Neural-network predictions for known or invented materials (not first-principles results)

ML-r²SCAN+SOC run on AsKO4Zn (space group Pna2_1) finished: bandgap (r2SCAN, SOC included) = 3.90 eV
ML-r²SCAN+SOC run on BiScTe3 (space group P21/m) finished: bandgap (r2SCAN, SOC included) = 0.19 eV
ML-r²SCAN+SOC run on SrYAuTe3 (space group Pnma) finished: bandgap (r2SCAN, SOC included) = 0.82 eV
ML-r²SCAN+SOC run on C4CdF4N10 (space group Pbcn) finished: bandgap (r2SCAN, SOC included) = 4.18 eV
ML-r²SCAN+SOC run on C5H6N2O2 (space group Ibam) finished: bandgap (r2SCAN, SOC included) = 3.38 eV
ML-r²SCAN+SOC run on Ba2K3O6Ta (space group C2/m) finished: bandgap (r2SCAN, SOC included) = 3.80 eV
ML-r²SCAN+SOC run on As3Ca3La (space group P2_13) finished: bandgap (r2SCAN, SOC included) = 1.35 eV
ML-r²SCAN+SOC run on BeCaFO4V (space group C2/c) finished: bandgap (r2SCAN, SOC included) = 3.82 eV
ML-r²SCAN+SOC run on Ge3K2O9Ti (space group P1) finished: bandgap (r2SCAN, SOC included) = 3.89 eV
ML-r²SCAN+SOC run on O3ReZn (space group R-3c) finished: bandgap (r2SCAN, SOC included) = 0.95 eV
ML-r²SCAN+SOC run on Ge9H20O10Si6 (space group Cmce) finished: bandgap (r2SCAN, SOC included) = 3.41 eV
ML-r²SCAN+SOC run on C4H6N4Se8 (space group P-1) finished: bandgap (r2SCAN, SOC included) = 1.38 eV